# Learned estimates of DFT results for materials that may not exist

At the ML-HSE06 level, AsSI in P21/c, monoclinic shows a predicted band-gap energy (incl. SOC) of 2.20 eV.